ML estimates

Calculations on triclinic BaTi(BO₃)₂ (barium titanium borate) [P-1] with ML-r²SCAN yield a static ε_r of 17.

Calculations on interstitial K in ZnSc2S4 [Fd-3m] (in the growth that favours it most) with ML-r2SCAN with HSE06 band edges (remark: further charges may be stable) yield an energy of defect formation with the Fermi level at the gap centre of 2.1 eV.

With ML-r²SCAN, we obtain for amorphous SiO₂/HfO₂ with a mixed-oxide dipole layer (50% Y, 50% Gd) (remark: a learned potential made the glass; this method failed a lab check; the HfO2 is largely crystalline) a change in threshold voltage of -0.43 V.

Calculations on orthorhombic PtNbB [Cmcm] with ML-r²SCAN yield a plasma frequency ω_p of 4.9 eV.